glassy silicon calcium oxynitride (Si$_{0.95}$Ca$_{0.05}$O$_{0.935}$N$_{0.677}$) | ML-r2SCAN with HSE06's shift (remark: a learned potential made the glass; this method failed a lab check) | estimated Tauc optical gap 5.2 eV
amorphous Ga50La26Ti24 oxide | ML-r2SCAN with HSE06's shift (remark: a learned potential made the glass; this method failed a lab check) | estimated Tauc optical gap 4.5 eV
amorphous Ta88Bi12 oxide | ML-r2SCAN with HSE06's shift (remark: a learned potential made the glass; this method failed a lab check) | estimated Tauc optical gap 4.5 eV
glassy Sb$_{0.66}$S$_{0.25}$Se$_{0.09}$ | ML-r2SCAN with HSE06's shift (remark: a learned potential made the glass; this method failed a lab check) | estimated Tauc optical gap 0.5 eV
amorphous Si60P32Y8 oxynitride with 67% N | ML-r2SCAN with HSE06's shift (remark: a learned potential made the glass; this method failed a lab check) | estimated Tauc optical gap 4.6 eV
glassy Hf$_{0.76}$Al$_{0.16}$Sr$_{0.08}$O$_{1.84}$ | ML-r2SCAN with HSE06's shift (remark: a learned potential made the glass; this method failed a lab check) | estimated Tauc optical gap 5.6 eV
amorphous Nb53Pd47 oxide | ML-r2SCAN with HSE06's shift (remark: a learned potential made the glass; this method failed a lab check) | estimated Tauc optical gap 3.6 eV
glassy Sn$_{0.82}$In$_{0.08}$Ge$_{0.07}$Si$_{0.03}$O$_{1.96}$ | ML-r2SCAN with HSE06's shift (remark: a learned potential made the glass; this method failed a lab check) | estimated Tauc optical gap 2.3 eV
glassy aluminum boron oxynitride (Al$_{0.84}$B$_{0.16}$O$_{0.704}$N$_{0.531}$) | ML-r2SCAN with HSE06's shift (remark: a learned potential made the glass; this method failed a lab check) | estimated Tauc optical gap 4.6 eV
glassy S$_{0.39}$Te$_{0.35}$K$_{0.21}$As$_{0.05}$ | ML-r2SCAN with HSE06's shift (remark: a learned potential made the glass; this method failed a lab check) | estimated Tauc optical gap 1.2 eV
amorphous Si80Mn20 oxide | ML-r2SCAN with HSE06's shift (remark: a learned potential made the glass; this method failed a lab check) | estimated Tauc optical gap 4.5 eV
amorphous Hf44Ni36Al13Ag7 oxide | ML-r2SCAN with HSE06's shift (remark: a learned potential made the glass; this method failed a lab check) | estimated Tauc optical gap 4.5 eV